# Predictions of a model fitted to DFT for known or invented materials

We ran ML-r2SCAN+rVV10 on IMoSe [R3m] and found that its vibrational free energy (1000 K) is -406 meV/atom.